At the ML-r2SCAN level, Fe4W (space group I4/m, No. 87) shows a colour CIELAB (L*) of 78.8.
According to ML-r2SCAN+rVV10 shifted to the HSE06 gap, Cd3In2Se6 (space group P222_1, No. 17) has an efficiency of an ideal solar cell 0.5 μm thick by direct absorption of 26.6 %.
At the ML-r2SCAN+U level, SrYCr2O8 (space group F222, No. 22) shows a hole mass (along c) of 9.7 m_e.
According to ML-r2SCAN, Hf2MgAl3Ni3Ir (space group I2_12_12_1, No. 24) has a volume of 14.8 Å³ per atom.
At the ML-r2SCAN + SOC level, C11H19ClB2Pd (space group P-1, No. 2) shows a conduction spin splitting coefficient α of 0.0000 eV Å.
According to ML-r2SCAN, ScAlB4 (space group P4/mmm, No. 123) has a states at Fermi level of 0.153 per eV per atom.
According to ML-HSE06, BaCeCuS3 (space group Pnma, No. 62) has a birefringence of 0.072.
At the ML-r2SCAN level, La8AuAl2 (space group C2/m, No. 12) shows an absorption of a small sphere in water (700 to 1350 nm) of 3.87 μm²/μm³.